Machine-learning estimates, not calculations

{"compound": "Pnma ScAlO3(001) on R-3c RhF3(01-12)", "method": "ML-predicted r²SCAN+rVV10", "work of separation [J m⁻²]": 2.16}
{"compound": "tetragonal HfO2 (001) deposited on rhombohedral RbHoO2 (10-14)", "method": "ML-predicted r²SCAN+rVV10", "work of separation [J m⁻²]": 1.05}